Properties predicted by machine learning for known or invented materials:

Formula & Space group & System & Method & Remark & Result \\
\hline
bismuth orthogermanate & #5 & neutral point defect Va_O, O-rich & ML-r2SCAN & - & ΔEf 2.95 eV \\
LiCd2GaS4 & #3 & - & ML-HSEsol & - & estimated electronic band gap 3.00 eV \\
Ir3Ga2B & #25 & - & ML-r2SCAN & - & bulk modulus K 241 GPa \\
YReO5 & C2221 & - & ML-PBE0 & - & ε(0) 7.2 \\
amorphous Ca19Sb22Ga11Hf48 & - & - & ML-r²SCAN with HSE06's shift & a learned potential made the glass; this method failed a lab check & estimated E_Tauc 2.30 eV \\
Sc3PdC & #63 & - & ML-r2SCAN & - & plasma frequency 2.34 eV \\
ScPtSb & #216 & point defect H_i, in the growth that favours it most & ML-r²SCAN with HSE06 band edges & further charges may be stable & defect formation energy E^f for a mid-gap Fermi level 1.71 eV \\
In0.4375Al0.5625As0.375P0.625/Si0.75Ge0.125Sn0.125 (substrate: ZnSe(001)) & - & - & ML-HSE06 + spin-orbit coupling & this method failed a lab check & VBO (In0.4375Al0.5625As0.375P0.625 − Si0.75Ge0.125Sn0.125) -0.72 eV \\
Mg6PdO8 & #225 & O vacancy diffusion, ion charge: -2, path: the easiest & ML-r²SCAN on a learned potential's paths & - & migration barrier 2.03 eV \\
La6Ag2PPt5Au & #1 & - & ML-r2SCAN & - & shear modulus of elasticity 23.7 GPa \\
hafnium(IV) oxide & #164 & point defect Dy_Hf & ML-HSE06 & further charges may be stable; 4f levels left out & E(-/0) - E_VBM 0.67 eV \\
La6Te6Ir8PdPt & Amm2 & - & ML-r2SCAN & - & estimated electronic band gap 0.00 eV \\